# ML estimates for materials that may not exist

Ti4K2O9 in P2_1/m | ML-r2SCAN+U and PBEsol+U | high-frequency dielectric constant: 3.99
BiCs3P2 in C2/c | ML-HSE06 | high-frequency dielectric constant: 5.90
Zn2Ta3Gd3O14 in P2_1/m | ML-HSE06 | high-frequency dielectric constant: 4.28
Bi8La6Sr3S6F36 in P4/nmm | ML-r2SCAN | electronic contribution to the dielectric constant from r2SCAN: 3.90
NbAg3O4 in C2/c | ML-HSE06 | high-frequency dielectric constant: 4.99
AlGeSe in P-3m1 | ML-HSE06 | high-frequency dielectric constant: 7.57
Pd3Cu3MnK9O14 in P-1 | ML-r2SCAN | electronic contribution to the dielectric constant from r2SCAN: 4.31
MgCaBaH6 in R3 | ML-HSE06 | high-frequency dielectric constant: 3.85
TiZrRaO5 in C2 | ML-r2SCAN | electronic contribution to the dielectric constant from r2SCAN: 4.58
YCs6Sb3 in P2_1/m | ML-HSE06 | high-frequency dielectric constant: 6.14
V2EuK3O8 in P2_1/m | ML-HSE06 | high-frequency dielectric constant: 3.02
Rb9K3AsP3Se16 in P2_1 | ML-r2SCAN | electronic contribution to the dielectric constant from r2SCAN: 3.95
TaBa2AsO8 in P-31c | ML-HSE06 | high-frequency dielectric constant: 3.38
C23H16 in P-1 | ML-r2SCAN | electronic contribution to the dielectric constant from r2SCAN: 3.29
Mg5ZnO6 in C2/m | ML-r2SCAN and HSE06 | high-frequency dielectric constant: 3.13
CaCsCl3 in P4/mbm | ML-HSE06 | high-frequency dielectric constant: 2.66